These calculated values have been blurred a little, so none is exact.

Density functional theory with approximate hybrid DFT (HSE06) puts the association energy (> 0 is attractive) for neutral pair from neutral constituents for As on Si's site next to Si on C's site in 4H-SiC (P63mc) (remark: As_Si–Si_C(+1) can rearrange into a lower defect; As_Si–Si_C can rearrange into a lower defect) at about 0.55 eV.
For CuZn(110) on YVO4(110) (zircon structure), the n-type SBH expected from approximate r2SCAN+rVV10 with HSE06 band edges is about 0.52 eV.
Approximate hybrid DFT (HSE06) metastable (4+/3+) transition level above the valence band for the Si-Sn pair (Si_Zn–Sn_Zn) in wurtzite zinc oxide (remark: Si_Zn–Sn_Zn(+4) may not be converged): about 1.87 eV.
Turning to the Ti-O pair (Ti_In–O_i) in cubic indium oxide, the approximate hybrid DFT (HSE06) metastable (1+/0) donor level below the conduction band amounts to about -0.13 eV.
Using approximate PBE0, we find that the association energy (> 0 is attractive) for (Zn_In-Zn_In)• from Zn_In× + Zn_In• for the Zn-Zn pair (Zn_In–Zn_In) in bixbyite indium oxide (remark: the host may rearrange around Zn_In–Zn_In(+1); the host may rearrange around Zn_In(+1)) is 1.6 eV.
As for the F-vacancy pair (F_O–V_Sc) in cubic scandium oxide (remark: the host may rearrange around F_O–v_Sc(+1)), the (1+/2-) transition level above the valence band with approximate DFT (r2SCAN) comes out at 0.70 eV.
Next is Fm-3m Co(110) on I23 Bi12SiO20(110) (remark: this method failed a lab check: a barrier's change between two metals on one substrate), where approximate r2SCAN+rVV10 with HSE06 band edges puts the n-type SBH at about 1.3 eV.
With approximate hybrid DFT (HSE06), the interface segregation energy E_seg with respect to bulk Si for substitutional Te on Ge or Si sites at the Si0.5Ge0.5/Si(110) interface (1.19×10¹⁴/cm²) (remark: the alloy is an ordered stand-in) is about -0.1 eV.
Note that the approximate hybrid DFT (HSE06) metastable (1-/2-) double acceptor level below the conduction band for the vacancy-vacancy pair (V_Al–V_As) in B3 aluminum arsenide is 1.31 eV.
Turning to a-Ti0.50(Si,Ge)0.50/Si0.5Ge0.5 contact sample 11 with interstitial Ga in the film (site 1, neighbors: 1 Ti, 3 Ge, 1 Si), the approximate r2SCAN (VASP, relaxed) segregation energy with respect to a bulk site amounts to about -0.1 eV.
The association energy (> 0 is attractive) for p-type limit, EF = Ev obtained with approximate hybrid DFT (HSE06) for F on O's site next to interstitial H in theta-Al2O3 (C2/m) is -0.47 eV.
Based on approximate dielectric-dependent hybrid + SOC, the valence band step from the second layer to the first layer for the β-Al0.25In0.25Ga1.5O3/β-(Al0.625Ga0.375)2O3 heterojunction, strained to β-Ga2O3 (010) (remark: this method failed a lab check: barrier for holes) is estimated at 0.0 eV.
